Bi2Sb4Pb6O21 (C2/c) by ML-HSE06 => formation energy -1.2 eV per atom
YAu3C3 (P-3m1) by ML-r2SCAN => formation energy -0.2 eV per atom